Calculated results with some random noise added

Q: What does approximate HSE06 give for Bi substituting for Ge in the first coordination shell of a single Ge vacancy in diamond-cubic Ge in Fd-3m?
A: The pair binding energy (Bi_Ge(+1) + v_Ge(-1) → Bi_Ge–v_Ge(0)) is 1.32 eV.

Q: What does approximate HSE06 give for the As_C-H_i complex in diamond?
A: The stabilization energy of the pair in As_C(+1) + H_i(-1) → As_C–H_i(0) is 0.69 eV.

Q: What does approximate HSE06 give for a vacancy left by a missing Zr atom with a vacancy on the O sublattice as its nearest neighbour in monoclinic ZrO2 (remark: v_Zr can rearrange into a lower defect)?
A: The binding energy associated with v_O(+1) + v_Zr(-4) → v_O–v_Zr(-3) is 1.66 eV.

Q: What does approximate HSE06 give for In occupying one Hf site directly beside Ca at a site normally held by Hf in monoclinic HfO2 in P21/c (remark: the host may rearrange around Ca_Hf–In_Hf(0); the host may rearrange around Ca_Hf(0); the host may rearrange around In_Hf(+1))?
A: The binding energy at E_F = the host's own trapped hole's level is 0.55 eV.

Q: What does approximate HSE06 give for the Zr_Ga-H_i complex in monoclinic Ga2O3?
A: The binding energy (positive if they attract) (between neutral defects) is 0.27 eV.

Task: estimate the approximate HSE06 result for a single C atom replacing Al in the first coordination shell of an interstitial H atom in corundum (Al2O3) (remark: C_Al–H_i(-2) has rearranged away from the named sites).
Answer: energy gain upon C_Al(-1) + H_i(-1) → C_Al–H_i(-2) 3.86 eV

Task: estimate the approximate HSE06 result for the 1NN complex of B substituting for Mg with a single B atom replacing Mg in MgO in Fm-3m.
Answer: stabilization energy of the pair in B_Mg(-1) + B_Mg(0) → B_Mg–B_Mg(-1) 4.72 eV

Q: What does approximate HSE06 give for a complex of a C atom occupying a Si site and an O_i interstitial in β-Si3N4 (remark: some electrons of C_Si–O_i(-6) may be the host's own; C_Si–O_i(-6) may not be converged; C_Si–O_i can rearrange into a lower defect; C_Si(-4) can rearrange into a lower defect; some electrons of C_Si(-4) may be the host's own; C_Si(-4) may not be converged; the host may rearrange around O_i(-2))?
A: The energy lowering upon pairing, C_Si(-4) + O_i(-2) → C_Si–O_i(-6) is -1.66 eV.

Task: estimate the approximate HSE06 result for the V_Ga-H_i pair in wurtzite GaN.
Answer: binding energy (Fermi level at mid-gap) 3.31 eV

Q: What does approximate HSE06 give for a complex of Ge on the Al sublattice and Be at a site normally held by Al at nearest-neighbour separation in wurtzite AlN?
A: The complex binding energy with E_F at the conduction band's bottom is -0.47 eV.

Q: What does approximate HSE06 give for a nearest-neighbor pair of tungsten replacing an indium atom and hafnium at an indium site in c-In2O3?
A: The charge-conserving binding energy for Hf_In(+1) + W_In(+3) + e⁻ → Hf_In–W_In(+3) is -0.42 eV.

Q: What does approximate HSE06 give for a Si_Al substitution paired with the La vacancy in rhombohedral perovskite LaAlO3?
A: The binding energy of the complex formed via Si_Al(+1) + v_La(-2) → Si_Al–v_La(-1) is 0.45 eV.